Surrogate-model predictions

According to surrogate HSE06, P substituting for O next to a P_O substitution in α-quartz SiO2 (remark: shallow levels aren't counted) has a transition level above valence band (+2/+1) of 1.96 eV.